Formula	Space group	Functional	Bulk elastic modulus [GPa]
Lu2NiO4	Pbca	ML-r2SCAN+U	164